* CuPo in P6₃/mmc: ML-r²SCAN mean linear thermal expansion at 300 K 18.0 ppm/K
* Ru2Si on GaN(10-10): ML-r²SCAN interface energy 1.88 J/m²
* TiRuSi in Pnma, (001) surface: ML-r²SCAN work function 3.85 eV
* Pm-3m NdHg(110) on C2/c LuNbO4(010): ML-r²SCAN+rVV10 with HSE06 band edges (remark: this method failed a lab check; 4f levels left out) electron barrier 0.48 eV
* Si₁₃As₉ in P-3m1: ML-r²SCAN+rVV10 formation energy -0.06 eV per atom
* monoclinic SrNb₂O₆(101) on orthorhombic AlInN₂(010) [wurtzite (10-10)]: ML-r²SCAN+rVV10 with HSE06 band edges valence offset (film less substrate) -1.96 eV
* HfSr₂Si₂O₈ in R-3m: ML-HSE predicted band gap 6.11 eV
* Au₈Ag₂Pd in C2/m: ML-r²SCAN predicted band gap 0.00 eV
* Ru₂Hf in P6₃/mmc: ML-r²SCAN plasma frequency 3.03 eV
* amorphous Be0.9Ba0.1O0.86N0.1 on monolayer MoSe2: ML-r²SCAN with hybrid band edges (remark: a learned potential made the glass; this method failed a lab check) electron barrier 3.46 eV
* Ga₂SnO₄ in P4₁22: ML-r²SCAN+U electron effective mass 1.07 electron masses
* Nb7Ga in Im-3m: ML-r²SCAN bulk modulus 174 GPa
* a-Nb₃₈S₃₈Se₂₄: ML-r²SCAN+rVV10 (remark: a learned potential made the glass) density 4.93 g/cm³
* interface between crystalline Nb₃ZrN₄ and amorphous ZrO₂: ML-r²SCAN (remark: a learned potential made the glass) unrelaxed work of separation 2.32 J/m²
* amorphous Dy₀.₈Si₀.₂O₁.₆/InP interface: ML-r²SCAN with hybrid band edges (remark: a learned potential made the glass; this method failed a lab check; 4f levels left out) electron barrier 2.71 eV
* interface between crystalline Ti₃Mo and amorphous ZrO₂: ML-r²SCAN (remark: a learned potential made the glass) unrelaxed work of separation 4.48 J/m²